A fitted model's guesses for possibly hypothetical materials (not simulated directly).

Ho2O7Si2 (C2/m, #12), Ho/Si site exchange, charge: 0 by ML-DFT-r2SCAN → formation energy of a pair of neighbouring anti-site defects 4.54 eV
Bi2O6ZnZr (R3, #146), F_{O} center, defect formation energy minimized over growth conditions by ML-r2SCAN with HSE06 band edges (remark: further charges may be stable) → defect formation energy E^f for a mid-gap Fermi level 0.05 eV
Al4Ni3B2Os9 (Pm) by ML-DFT-r2SCAN → modulus of elasticity in shear 134 GPa
film of CuBSe2 (101) (I-42d) on ZnIn2Se4 (100) (I-4) by ML-r2SCAN+rVV10 with HSE06 band edges → valence band discontinuity ΔE_v (positive if higher in CuBSe2) 0.87 eV
Al0.1875Ga0.8125Sb/In0.625Ga0.375As on InP(110) by ML-HSE06 with spin–orbit coupling (remark: this method failed a lab check) → valence band discontinuity ΔE_v (positive if higher in Al0.1875Ga0.8125Sb) 0.78 eV
Hg2Mg2Se3Te (C2, #5) by ML-HSEsol → total (electronic + ionic) dielectric constant 11.7
GaAs1−xSbx (x = 0.875)/InxGa1−xAs (x = 0.5) heterostructure on Al0.125Ga0.875Sb(110) by ML-HSE06 with spin–orbit coupling (remark: this method failed a lab check) → valence band discontinuity ΔE_v (positive if higher in GaAs0.125Sb0.875) 0.42 eV
YIr2Al5 (Immm) by ML-DFT-r2SCAN → unscreened plasma frequency 4.88 eV
Ba2Cr2O13Ti4 (C2/m, #12) by ML-DFT-HSE06 → ion-clamped dielectric constant 4.52
AlCuPdZr (F-43m, #216) by ML-DFT-r2SCAN → modulus of elasticity in shear 35.8 GPa
As6In3O24Rh2Sc (C2, #5) by ML-DFT-r2SCAN → r2SCAN high-frequency relative permittivity 4.09
NbP (001) (I41md)/Ag2SO4 (011) (Fddd) junction by ML-r2SCAN+rVV10 (remark: this method failed a lab check) → work of separation W_sep 2.43 J/m2
Ti2Ga3Zn (P-3m1), (10-13) surface by ML-DFT-r2SCAN → surface energy γ 1.42 J/m2
Bi2PdSn3Sr3 (P-62m, #189), (10-10) slab by ML-r2SCAN+rVV10 → surface energy γ 0.59 J/m2
Zr3Ag4Si4 (Immm), (121) surface by an ML model of the study of adsorption in HSE06+D4 (starting from r2SCAN+rVV10's structures) → sulfur adsorption energy E_ads at the HSE06-D4 level -2.16 eV
AcB2InO6 (R-3, #148) by ML-DFT-r2SCAN (remark: without LO-TO splitting) → top zone-centre optical mode 1228 cm⁻¹